The following values are all machine-learning estimates of the named functional's results, rather than calculations or measurements. Some random noise has been added.

For the dopant-decorated vacancy CPV in Ge, estimated HSE06 gives the total binding energy (fully separated minus clustered, neutral charge states throughout) as about 1.7 eV.
For one Cl atom in an interstitial position at the interface that Si(001) forms with Ba (remark: an idealized interface), we find the estimated r2SCAN interface segregation energy (referenced to the dopant inside the semiconductor, negative if the best interface site attracts it) to be -7.4 eV.
Evaluating the neutral binding energy (referenced to the two isolated neutral defects, positive if pairing is favoured) for the Bi_S substitutional defect and one C atom adsorbed on the sheet side by side in monolayer MoS2 with estimated HSE06 gives about 0.3 eV.
We report the estimated r2SCAN+rVV10 relaxed film-substrate work of separation for Cu(001) on Ta-ended aluminium diboride-type TaB2(0001) with a sheet density of 9.1e14 F atoms per cm² trapped beneath the film (remark: this method has passed no lab check, and failed one on pairs that react) as 1.7 J/m2.
Entry for the N interstitial as a nearest neighbour of the Co_Ge substitutional defect in SiGe, ordered as zinc blende (the real alloy is random) (remark: all defects neutral): estimated HSE06 pairwise binding energy = about 1.11 eV.
The entry for substitutional In on the Si site at the buried interface of ZrC-covered Si(110) (remark: an idealized interface) records the estimated r2SCAN segregation energy per atom (most stable interface position minus a position inside the semiconductor) as -1.24 eV.
The binding energy (cost of moving the two defects far apart, all species neutral) for the Te-on-S substitution in the first coordination shell of the vanadium-on-W substitution in WS2 (P63/mmc), according to estimated HSE06, is about 0.40 eV.
Next is one Mn atom in an interstitial position and Au at an interstitial site in adjacent positions in the zinc-blende GaSb lattice, where estimated HSE06 puts the association energy (energy released on pairing, with all species neutral) at 0.6 eV.
Result for a single Mn interstitial paired with Hf on the Ti sublattice at nearest-neighbour distance in tetragonal SrTiO3, estimated HSE06 level, association energy (energy released on pairing, with all species neutral): about 1.0 eV.
The table lists the estimated r2SCAN interfacial dopant segregation energy for the Au interstitial at an interface site in the Ni3Sn4/Si(111) stack (remark: an idealized interface) as -3.21 eV.
The estimated HSE06 result for the pair binding energy of the Au_Si substitutional defect adjacent to the O-on-Si substitution in SiGe (F-43m) (remark: all defects neutral) is 0.9 eV.
